Estimates, from a fitted model

# ML-estimated melting point [K]; ML-estimated volume modulus [GPa]
InAl₀.₅Ga₀.₅Te₂: 1000, 24.0
EuRu₂: 1600, 134
Ag₂TeI₆: 640, 16.6
SiRh₂: 1900, 226
TaTi₃AgW₅: 2200, 207
BaLiSbS₄: 1100, 27.2
Nb₃Cr: 2100, 189
Co3Pb2Se2: 1000, 67
Rh₅Al₄ (Pnma, #62): 1900, 195
AgLaTe2: 1400, 44.5
AlIn₂: 510, 50
YbMg: 960, 28.7
K₆NiS₄: 1100, 23.0
Ge₀.₀₉Ba₀.₉₁Te: 1700, 33.0
Mg4Fe2GeF16: 1200, 91
K₂MgGe₅O₁₂: 1400, 83